Machine-learning estimates for known or invented materials.

When a Mo3Al gate electrode on a-SiO2 is calculated with ML-r2SCAN meta-GGA (remark: a learned potential made the glass), the unrelaxed work of separation is 1.17 J/m^2.
We ran ML-r2SCAN meta-GGA on crystalline Ga on amorphous HfO2 (remark: a learned potential made the glass) and found that its unrelaxed work of separation is 0.70 J/m^2.
We ran ML-r2SCAN meta-GGA on a largely disordered SrMo gate electrode on a-Al2O3 (remark: a learned potential made the glass) and found that its unrelaxed work of separation is 2.99 J/m^2.
We ran ML-r2SCAN meta-GGA on Ta3Zn on amorphous Al2O3 with 4.5 O/nm² between them (remark: a learned potential made the glass) and found that its unrelaxed work of separation is 2.36 J/m^2.
When a Ti3Sb gate electrode on a-HfO2 is calculated with ML-r2SCAN meta-GGA (remark: a learned potential made the glass), the unrelaxed work of separation is 2.29 J/m^2.
We ran ML-r2SCAN meta-GGA on a crystalline Nb3WC4 gate electrode on a-Al2O3 (remark: a learned potential made the glass) and found that its unrelaxed work of separation is 1.13 J/m^2.
When crystalline RuW on amorphous SiO2 is calculated with ML-r2SCAN meta-GGA (remark: a learned potential made the glass), the unrelaxed work of separation is 1.52 J/m^2.
When crystalline Mn3Al on amorphous HfO2 with 2 O/nm² between them is calculated with ML-r2SCAN meta-GGA (remark: a learned potential made the glass), the unrelaxed work of separation is 2.60 J/m^2.
When a HfPb gate electrode on a-Al2O3 is calculated with ML-r2SCAN meta-GGA (remark: a learned potential made the glass), the unrelaxed work of separation is 0.69 J/m^2.
When a LaSn gate electrode on a-SiO2 is calculated with ML-r2SCAN meta-GGA (remark: a learned potential made the glass), the unrelaxed work of separation is 1.71 J/m^2.
When an Ir3Bi gate electrode on a-ZrO2 is calculated with ML-r2SCAN meta-GGA (remark: a learned potential made the glass), the unrelaxed work of separation is 0.30 J/m^2.
When a crystalline TaC gate electrode on a-Al2O3 is calculated with ML-r2SCAN meta-GGA (remark: a learned potential made the glass), the unrelaxed work of separation is 1.45 J/m^2.
When an Os3Ag gate electrode on a-SiO2 is calculated with ML-r2SCAN meta-GGA (remark: a learned potential made the glass), the unrelaxed work of separation is 0.48 J/m^2.
When crystalline Mo3HfN4 on amorphous Al2O3 is calculated with ML-r2SCAN meta-GGA (remark: a learned potential made the glass), the unrelaxed work of separation is 1.67 J/m^2.
When Nb3Zr on amorphous Al2O3 is calculated with ML-r2SCAN meta-GGA (remark: a learned potential made the glass), the unrelaxed work of separation is 3.13 J/m^2.
When a largely disordered AlMg gate electrode on a-Al2O3 is calculated with ML-r2SCAN meta-GGA (remark: a learned potential made the glass), the unrelaxed work of separation is 1.97 J/m^2.
We ran ML-r2SCAN meta-GGA on a crystalline Zr3Ti gate electrode on a-Al2O3, with 7 O/nm² at the interface (remark: a learned potential made the glass) and found that its unrelaxed work of separation is 2.38 J/m^2.
When a crystalline Mo3HfN4 gate electrode on a-SiO2 is calculated with ML-r2SCAN meta-GGA (remark: a learned potential made the glass), the unrelaxed work of separation is 1.08 J/m^2.
We ran ML-r2SCAN meta-GGA on a Rh3Ni gate electrode on a-SiO2 (remark: a learned potential made the glass) and found that its unrelaxed work of separation is 0.69 J/m^2.
When a largely disordered AlHf gate electrode on a-ZrO2, with 2 O/nm² at the interface is calculated with ML-r2SCAN meta-GGA (remark: a learned potential made the glass), the unrelaxed work of separation is 3.76 J/m^2.
When Re3Ir on amorphous HfO2 is calculated with ML-r2SCAN meta-GGA (remark: a learned potential made the glass), the unrelaxed work of separation is 2.50 J/m^2.
We ran ML-r2SCAN meta-GGA on an AgSi gate electrode on a-ZrO2, with 2 O/nm² at the interface (remark: a learned potential made the glass) and found that its unrelaxed work of separation is 2.40 J/m^2.
We ran ML-r2SCAN meta-GGA on a Be3Au gate electrode on a-ZrO2 (remark: a learned potential made the glass) and found that its unrelaxed work of separation is 3.24 J/m^2.
When a CrHf gate electrode on a-ZrO2 is calculated with ML-r2SCAN meta-GGA (remark: a learned potential made the glass), the unrelaxed work of separation is 4.09 J/m^2.
When a W3Si gate electrode on a-HfO2 is calculated with ML-r2SCAN meta-GGA (remark: a learned potential made the glass), the unrelaxed work of separation is 2.08 J/m^2.
When a largely disordered HfNi gate electrode on a-Al2O3 is calculated with ML-r2SCAN meta-GGA (remark: a learned potential made the glass), the unrelaxed work of separation is 4.07 J/m^2.
When a MoSi gate electrode on a-HfO2, with 2 O/nm² at the interface is calculated with ML-r2SCAN meta-GGA (remark: a learned potential made the glass), the unrelaxed work of separation is 2.35 J/m^2.
We ran ML-r2SCAN meta-GGA on CaZr on amorphous ZrO2 with 4.5 O/nm² between them (remark: a learned potential made the glass) and found that its unrelaxed work of separation is 3.77 J/m^2.
We ran ML-r2SCAN meta-GGA on Ni3Ru on amorphous ZrO2 (remark: a learned potential made the glass) and found that its unrelaxed work of separation is 1.98 J/m^2.
We ran ML-r2SCAN meta-GGA on Ag3Hf on amorphous SiO2 (remark: a learned potential made the glass) and found that its unrelaxed work of separation is 0.39 J/m^2.
When Ca3Nb on amorphous ZrO2 is calculated with ML-r2SCAN meta-GGA (remark: a learned potential made the glass), the unrelaxed work of separation is 3.47 J/m^2.
We ran ML-r2SCAN meta-GGA on crystalline AlN on amorphous HfSiO4 with 2 O/nm² between them (remark: a learned potential made the glass) and found that its unrelaxed work of separation is 2.53 J/m^2.